Estimated by a model fitted to DFT

When N on O's site next to interstitial Li in monoclinic ZrO2 (space group P21/c) is calculated with ML-estimated hybrid DFT (HSE06), the pair binding energy for neutral defects (positive if bound) is 3.92 eV. When F on O's site next to interstitial K in α-quartz SiO2 (space group P3221) is calculated with surrogate hybrid DFT (HSE06) (remark: shallow levels aren't counted), the ε(0/+2) − E_v is 3.86 eV.